Machine-learning estimates for real and hypothetical materials (not simulated directly).

ML-r2SCAN run on Si4IrNb3 in P4/mmm finished: imaginary part of the dielectric function at 633 nm = 22
ML-r2SCAN run on rhombohedral Ga3Pt4 in R3, #146 finished: imaginary part of the dielectric function at 633 nm = 22